IrZn2Sb(01-1) surface (space group P-1); ML-r2SCAN; specific surface energy 0.79 J/m²
junction between In0.25Ga0.75P0.375Sb0.625 and In0.625Al0.375As, coherently strained to (110)-oriented AlSb; ML-HSE06 with spin–orbit coupling (remark: this method failed a lab check); CBM of the second layer relative to the first layer -0.15 eV
ScCu2P2 (space group P-3m1); ML-r2SCAN; bare plasma frequency ωpl 4.61 eV
ThFeSn (space group F-43m); ML-r2SCAN; high-frequency dielectric constant 24.4
pyrochlore La2Zr2O7, interstitial O diffusion, ion charge: -2, path: the easiest; ML-HSE06 on a learned potential's paths; diffusion energy barrier 2.04 eV
MgAu2GeSe3S (space group P1); ML-r²SCAN+rVV10; predicted E_gap 1.31 eV
junction between AlP0.75Sb0.25 and InAs0.375P0.625, coherently strained to (001)-oriented GaP; ML-HSE06 with spin–orbit coupling (remark: this method failed a lab check); VBM of the first layer relative to the second layer -0.25 eV
LiAgMg2F8 (space group R-3m); ML-HSE06; predicted E_gap 2.69 eV
In2Po2O7 (space group Fd-3m); ML-r²SCANh; high-frequency dielectric constant 5.82
amorphous Ni73Sn27 oxide; ML-r²SCAN+rVV10 (remark: a learned potential made the glass); energy of formation -1.57 eV atom⁻¹
CeSc2S3 (space group P-3m1); ML-r2SCAN; bulk modulus 95 GPa
amorphous Ni57Ta43 oxide; ML-r²SCAN with HSE06's shift (remark: a learned potential made the glass; this method failed a lab check); predicted optical band gap (Tauc) 4.48 eV
Zn9Cr6Ag6Pt2O34 (space group Amm2); ML-HSE06; predicted E_gap 2.24 eV
Mn6Zn8Mo6O31 (space group P-1), neutral O-site vacancy (V(O)), O-rich; ML-r2SCAN; defect formation enthalpy ΔHf 3.98 eV
LaPuN$_{2}$I (space group P2$_{1}$/m), Nb incorporated on the Pu sublattice; ML-HSE06 (remark: further charges may be stable); (+/0) defect level above the top of the valence band 1.46 eV
RhPt5 (space group C2/m), (201) surface; ML-r2SCAN; vacuum work function 5.45 eV
Zn(0001)/ML PtS2 junction; ML-r²SCAN+rVV10 with HSE06 band edges (remark: this method failed a lab check); Schottky barrier to the conduction band 0.66 eV
W3Al2C (space group P4132); ML-PBEsol; bulk resistivity at room temperature 95 μΩ·cm
junction between PbZr0.25Ti0.75O3 and K0.5Na0.5SbO3, coherently strained to (001)-oriented SrHfO3; an ML model of a dielectric-dependent hybrid with spin–orbit coupling (remark: this method failed a lab check); CBM of the second layer relative to the first layer -1.90 eV
Mg3V7Si5O20 (space group C2/m); ML-r²SCAN+U; bulk modulus 170 GPa
Ta13Mo3 (space group Amm2); ML-r2SCAN; formation energy -0.06 eV atom⁻¹
junction between In0.1875Al0.8125As0.25Sb0.75 and Hg0.25Cd0.75S0.875Te0.125, coherently strained to (001)-oriented GaSb; ML-HSE06 with spin–orbit coupling (remark: this method failed a lab check); VBM of the first layer relative to the second layer 0.92 eV
non-crystalline tin boron oxynitride (Sn0.66B0.34O0.732N0.732); ML-r²SCAN with HSE06's shift (remark: a learned potential made the glass; this method failed a lab check); predicted optical band gap (Tauc) 2.21 eV
LiAlSn2F12(011) surface (space group P-1); ML-r2SCAN; specific surface energy 0.47 J/m²
K2LaBiS4 (space group P2/m); ML-r²SCAN+rVV10; conduction-band effective mass 0.47 m_e
AgBiPtS2 (space group Cmc21), neutral S-site vacancy (V(S)), S-rich; ML-r2SCAN; defect formation enthalpy ΔHf 1.43 eV
Sr2S (space group P4/nmm); ML-r²SCAN+rVV10; bare plasma frequency ωpl 2.10 eV
MnFeMg3 (space group C2/m); ML-r2SCAN; bare plasma frequency ωpl 2.80 eV
amorphous Zn80W12In8 oxide; ML-r²SCAN+rVV10 (remark: a learned potential made the glass); density 6.10 g cm⁻³
Ni2InSn2(001) surface (space group Cm); ML-RPBE; RPBE adsorption energy of H -0.03 eV
hexagonal MoSe2(0001) on rhombohedral La4Ti3O12(0001); ML-r²SCAN+rVV10 with HSE06 band edges; VBM of the film relative to the substrate 1.03 eV
La12Co5Au (space group C2/m), neutral La-site vacancy (V(La)), La-rich; ML-r2SCAN; defect formation enthalpy ΔHf 1.52 eV